Learned estimates of DFT results for known or invented materials (not first-principles results):

| Crystal | Space group | Theory | α_dir(589 nm) [per μm] |
|---|---|---|---|
| KRbMg₂As₃ | Pca2₁, #29 | ML-r2SCAN+rVV10 shifted to the HSE06 gap | 7 |
| MnSnO(PO₄) | P1̄, #2 | ML-r2SCAN+U shifted to the HSE06 gap | 0 |
| RbSr2Ta3O10 | P4/mmm | ML-r2SCAN shifted to the HSE06 gap | 0 |
| SrAgSbTe3 | P21/m | ML-r2SCAN+rVV10 shifted to the HSE06 gap | 17 |
| ordered K₂.₂₅Rb₀.₇₅HBrF | Pm, #6 | ML-r2SCAN+rVV10 shifted to the HSE06 gap | 0 |
| YAgCl₄ | C2/m, #12 | ML-r2SCAN+rVV10 shifted to the HSE06 gap | 0 |
| Y₃SiO₆ | R3̄, #148 | ML-r2SCAN shifted to the HSE06 gap | 0 |
| MgTiO₄ | C2/m, #12 | ML-r2SCAN+rVV10 shifted to the HSE06 gap | 0 |
| Sc₂GeWO₈ | P1̄, #2 | ML-r2SCAN shifted to the HSE06 gap | 0 |
| RbMgAsCl₆ | P312, #149 | ML-r2SCAN+rVV10 shifted to the HSE06 gap | 0 |
| Rb₃RhSe₃ | P2₁/c, #14 | ML-r2SCAN+rVV10 shifted to the HSE06 gap | 14 |
| Cs₂PtF₆ | Fm3̄m, #225 | ML-r2SCAN shifted to the HSE06 gap | 0 |
| Cs₄CdAs₂ | R3̄m, #166 | ML-r2SCAN+rVV10 shifted to the HSE06 gap | 3 |
| C12H14AgF6N6P | C2/c | ML-r2SCAN+rVV10 shifted to the HSE06 gap | 0 |
| C₆H₈Br₂F₃N₃ | Cc, #9 | ML-r2SCAN+rVV10 shifted to the HSE06 gap | 0 |
| Ba₆SrCu₃Ag₆Au₂F₄₂ | P2₁/c, #14 | ML-r2SCAN shifted to the HSE06 gap | 3 |